To the reader: each result here is what a machine-learned model estimates the named functional would give, not a calculation or measurement. Some random noise has been added.

The work of separation that ML-predicted r2SCAN assigns to O-ended PdCoO2(0001) (delafossite structure) coated with Ru(0001), with a sheet density of 1.0e15 O atoms per cm² at the boundary (remark: not checked against measurements) is 0.11 J/m2.
The ML-predicted r2SCAN+rVV10 prediction for the separation energy per unit area (after relaxation, impurity kept on the side that minimizes the energy) of Ag(111) on Ru-ended caesium chloride-type RuSi(111) with 13.7 atoms/nm² of Mg between them (remark: this method has passed no lab check, and failed one on pairs that react) is 2.5 J/m².
Here the relaxed adhesion energy (work per area to split the interface, minimized over which surface keeps the impurity) for a layer of Ag(001) on a substrate of TiN(001) (rock salt structure) with O at 2.5 atoms per nm² sandwiched between them (remark: not checked against measurements) is given by ML-predicted r2SCAN as about 0.6 J/m2.
ML-predicted r2SCAN puts the relaxed film-substrate work of separation for the W(110)/S-ended 211 MAX-type Ti2SC(0001) junction incorporating 6.8 atoms/nm² of Al (remark: not checked against measurements) at 1.8 J/m2.
Here the interfacial work of separation (both surfaces relaxed, impurity retained by the one that binds it more strongly) for an interface holding N at 10.7 atoms per nm² between Cr(110) and B-ended ScB2(11-21) (aluminium diboride structure) (remark: this method has passed no lab check, and failed one on pairs that react) is given by ML-predicted r2SCAN+rVV10 as 3.2 J/m2.
Q: What is the ML-predicted r2SCAN+rVV10 relaxed separation work (lower of the values for leaving the impurity on the film or on the substrate) for the Au(111)/B-ended TiB2(0001) (aluminium diboride structure) junction incorporating 1.8e14 atoms/cm² of C (remark: this method has passed no lab check, and failed one on pairs that react)? A: 2.7 J/m2.
